formula  symmetry  case  theory  remark  result
Y₂PtSe₄  P2₁2₁2₁  -  ML-r2SCANh  -  low-frequency dielectric constant 19.5
PbHfO3/PbZrO3 on BaSnO3(001)  -  -  an ML model of a dielectric-dependent hybrid + SOC  this method failed a lab check  VBO (first layer − the second layer) 0.00 eV
monoclinic Cu₂SnS₃ (010)/trigonal MgCl₂ (0001) junction  -  -  ML-r2SCAN+rVV10 with HSE06 band edges  -  VBO (film − the substrate) 3.39 eV
silver antimony sulfide  Fdd2  oxygen substituting for antimony  ML-r2SCAN with HSE06 band edges  further charges may be stable  ε(0/-) − E_v 0.27 eV
Ag₃SbSe₃  Pnma  strontium substituting for silver, at the allowed chemical potentials that minimize its formation energy  ML-r2SCAN with HSE06 band edges  further charges may be stable  ΔH_f (E_F = E_VBM + E_g/2) 1.17 eV
β-(AlₓIn₁₋ₓ)₂O₃ (x = 0.75)/β-(AlₓGa₁₋ₓ)₂O₃ (x = 0.375) interface (substrate: β-Al₀.₅Ga₁.₅O₃(001))  -  -  an ML model of a dielectric-dependent hybrid + SOC  this method failed a lab check  CBO (second layer − the first layer) -0.12 eV
bilayer TaTe₄Br  -  -  ML-r2SCAN+rVV10  this method failed a lab check  work of adhesion (W_ad) 0.300 J/m²
Bi₁₀Se₃  R3̄m  neutral missing selenium atom, Se-rich  ML-r2SCAN+rVV10  -  ΔE_f 1.83 eV
HfMo2 on AlAs(001)  -  -  ML-DFT-r2SCAN  -  energy per unit interface area 0.72 J/m²
TlPuSe₄  P4/nbm  -  ML-DFT-HSE06  -  predicted energy band gap 1.00 eV
VReTeSO₁₂  P2₁  -  ML-DFT-HSE06  -  predicted energy band gap 3.16 eV
CaErInFe₃  Imm2  -  ML-DFT-r2SCAN  -  electron-phonon resistivity at 300 K 62 μΩ·cm
CsKRbNaC4  P42nm  K migration by the vacancy mechanism, path: the easiest  ML-r2SCAN on a learned potential's paths  -  diffusion barrier 0.44 eV
Ca₂ZnZrS₅  Cmc2₁  -  ML-r2SCAN+rVV10  -  average lattice thermal conductivity κ_L at 300 K without isotope scattering (Boltzmann transport equation, r2SCAN) 1.67 W/(m K)
ZrNCl monolayer/IrTe₂ interface  -  -  ML-r2SCAN+rVV10 with HSE06 band edges  this method failed a lab check  barrier height Φ_Bn 0.45 eV
RuAuP  P-62m  (10-10) surface  ML-DFT-r2SCAN  -  vacuum work function 4.94 eV